Output of a DFT surrogate (not calculations).

AgZn2O(YO3) [P21/c]
functional: ML-r2SCAN+rVV10
heat of formation: -2.05 eV/atom

monoclinic Sn$_{6}$Te$_{5}$O [C2/m, no. 12]
functional: ML-r2SCAN+rVV10
heat of formation: -0.35 eV/atom